Estimates from a network trained on simulations for possibly hypothetical materials.

Formula  Symmetry  System  Method  Remark  Result
FeSn2F6  No. 2  -  ML-HSE06  -  clamped-ion dielectric permittivity ε(∞) 3.06
amorphous La88Al12 oxynitride with 45% N  -  -  ML-r2SCAN  a learned potential made the glass  static relative permittivity 28.0
ruthenium aluminide (110)/zabuyelite-structured lithium carbonate (001) stack  -  -  ML-r2SCAN+rVV10 with HSE06 band edges  -  φBn 3.80 eV
amorphous Sn39Mg31Zn30 oxide  -  -  ML-r2SCAN+rVV10  a learned potential made the glass  formation energy per atom -2.02 eV/atom
P6_3mc indium nitride (10-10)/P-4m2 HgCdTe2(001) [zincblende (100)]  -  -  ML-r2SCAN+rVV10  this method failed a lab check  work of separation (WoS) 0.88 J m-2
TiN(001) on GaPO4(01−12) (berlinite structure)  -  -  ML-r2SCAN+rVV10  this method failed a lab check  interfacial cleavage energy 1.22 J m-2
DyPdIn5  P4/mmm  -  ML-r2SCAN  4f levels left out  estimated energy gap 0.00 eV
K2CSi6O15  No. 2  temperature: 300  ML-r2SCAN  -  direction-averaged phonon thermal conductivity of the isotopically pure crystal at 300 K from the Boltzmann transport equation with r2SCAN 1.40 W/mK
Ba4Sn2N  No. 139  -  ML-r2SCAN+rVV10  -  ΔEf -0.72 eV/atom
a-ZrO2 with a crystalline MoTi metal gate, with 2 interfacial O atoms per nm²  -  -  ML-r2SCAN  a learned potential made the glass; this method failed a lab check  effective work function 3.69 eV
Hf4C3  No. 221  -  ML-r2SCAN  -  room-temperature resistivity 23.4 μΩ-cm
Ti6Fe3Ni3Bi2Sb6  No. 62  (210) face  ML-r2SCAN  -  surface energy per unit area 1.03 J m-2